Estimates, from a fitted model

Columns: ML-estimated bulk modulus [GPa]; ML-estimated heat conductivity [W m⁻¹ K⁻¹]; ML-estimated Debye θ [K]; ML-estimated formation enthalpy [eV/atom]
Ge1 O1 Zr1 164, 17.6, 470, -2.05
Co1 Ho1 Ir5 246, 19.2, 300, -0.29
Ca1 Ir2 O4 198, 7.2, 370, -1.52
Ti2.25Al1.1Rh0.75Si1.8 153, 6.6, 540, -0.81
NaAl0.9Fe0.1C2O6 78, 5.7, 600, -2.12
Li6 Sn2 Te5 23.5, 0.91, 200, -0.81
Ca1.01Sn0.99Zr0.02Fe0.01Si0.98O5 [C2/c] 121, 3.46, 510, -2.85
CaS6 19.6, 1.93, 240, -0.66